Surrogate-model predictions

compound, system, method, energy gain upon K_Hf(0) + W_Hf(+2) → K_Hf–W_Hf(+2) [eV]
ferroelectric orthorhombic HfO2, one W atom in place of a host Hf atom paired with substitutional K on the Hf site at nearest-neighbour distance, ML-estimated HSE06, 0.48